Estimated by a model fitted to DFT

With surrogate r2SCAN+rVV10, we obtain for YMg(111) [Pm-3m]/ZrTe₂(0001) [P-3m1] a work of separation per unit area of 1.63 J m-2.
With surrogate r2SCAN+rVV10, we obtain for ScS(100) [Fm-3m]/LaP(100) [Fm-3m] (remark: this method failed a lab check: work of separation) a work of separation per unit area of 0.82 J m-2.
With surrogate r2SCAN+rVV10, we obtain for Nb₅N₆(10-10) [P6₃/mcm]/Cu₃Au(100) [Pm-3m] a work of separation per unit area of 3.45 J m-2.
With surrogate r2SCAN+rVV10, we obtain for Re(0001)/TaN-ended TaN(10−11) (tungsten carbide structure) (remark: this method has passed no lab check, and failed one on pairs that react) an interface separation energy of 4.07 J m-2.
Calculations on Fm-3m K2SnCl6(100) on R-3c AlF3(01-12) with surrogate r2SCAN+rVV10 yield a work of separation per unit area of 0.38 J m-2.
With surrogate r2SCAN+rVV10, we obtain for LaGa₂(10-12) [P6/mmm]/ZrRu(100) [Pm-3m] a work of separation per unit area of 3.57 J m-2.
Calculations on CoGe(100) [C2/m]/AlGaN₂(100) [Pmc2₁] [wurtzite (11-20)] with surrogate r2SCAN+rVV10 (remark: this method failed a lab check: work of separation) yield a work of separation per unit area of 1.83 J m-2.
Calculations on Ag(001)/MoB(112) (α-MoB structure) with surrogate r2SCAN+rVV10 (remark: this method has passed no lab check, and failed one on pairs that react) yield an interface separation energy of 2.32 J m-2.
Calculations on P6/mmm ThNi2(10-11) on Pnma SrCO3(101) with surrogate r2SCAN+rVV10 (remark: this method failed a lab check: work of separation) yield a work of separation per unit area of 0.96 J m-2.
With surrogate r2SCAN+rVV10, we obtain for MgPd(100) [Pm-3m]/Nb₃Au(100) [Pm-3n] a work of separation per unit area of 3.77 J m-2.
Calculations on Fddd TiSi2(010) on P4/mcc NbTe4(111) with surrogate r2SCAN+rVV10 yield a work of separation per unit area of 1.54 J m-2.
Calculations on P63/m PrBr3(11-20) on P4/nmm BaHBr(001) with surrogate r2SCAN+rVV10 yield a work of separation per unit area of 0.26 J m-2.
With surrogate r2SCAN+rVV10, we obtain for ScAs(100) [Fm-3m]/Hf₂Ge(112) [I4/mcm] a work of separation per unit area of 1.83 J m-2.
With surrogate r2SCAN+rVV10, we obtain for Ba₂ZnO₃(001) [C2/c]/SrHfO₃(010) [Pnma] a work of separation per unit area of 1.81 J m-2.
With surrogate r2SCAN+rVV10, we obtain for Nb₃Sn(100) [Pm-3n]/CeO₂(110) [Fm-3m] (remark: this method failed a lab check: work of separation) a work of separation per unit area of 2.16 J m-2.
With surrogate r2SCAN+rVV10, we obtain for NbAu₂(10-10) [P6/mmm]/RuO₂(101) [P4₂/mnm] a work of separation per unit area of 4.84 J m-2.